Compound  Symmetry  Functional  Result
Sr3Mg2B10Xe4F48  C2/c  ML-r2SCAN with spin–orbit coupling  spin splitting ΔE_VB 0.00 meV
ZrHSI  No. 160  ML-r2SCAN+rVV10  effective mass of conduction electrons within the a–b plane 1.46 mₑ